These calculated values have been blurred a little, so none is exact.

[approximate r²SCAN] The unrelaxed work of separation for a film of crystalline TiN on amorphous ZrO₂ (remark: a learned potential made the glass) is 1.50 J/m².
The approximate r²SCAN value of the free energy of segregation to grain boundaries for Ge in Pd at 650 K is about -0.70 eV.
According to approximate HSE06, the binding energy (positive if they attract) (Mg_Hf(+1) + Y_Hf(-1) → Mg_Hf–Y_Hf(0)) for the magnesium–yttrium complex (Mg_{Hf}–Y_{Hf}) in ordered Hf₀.₅Zr₀.₅O₂ (Pc, an ordered alloy) (remark: Mg_Hf–Y_Hf can rearrange into a lower defect; the host may rearrange around Mg_Hf(+1); a lower state of Mg_Hf(+1) may be missing) equals about 1.10 eV.
Approximate HSE06 puts the transition level below conduction band (-2/-3) for F on O's site next to F on O's site in wurtzite BeO (P63mc) (remark: F_O–F_O(-3) may not be converged) at about 0.63 eV.
The approximate r²SCAN result for the segregation energy (from the interior of GaAs) of zinc substituted for gallium or indium at the interface between In₀.₂₅Ga₀.₇₅As and the GaAs(001) substrate (0.78×10¹⁴ per cm²) is -0.12 eV.
The transition level above valence band (+2/0) obtained with approximate HSE06 for the yttrium–hydrogen complex (Y_{Ca}–Hᵢ) in cubic CaF₂ (remark: Y_Ca–H_i(+2) is lower with its parts further apart) is 5.02 eV.
Evaluating the segregation energy per defect for the S-decorated Mo Σ9(221) grain boundary (GB variant 2, interstitial site 1) with approximate r²SCAN gives about -3.0 eV.
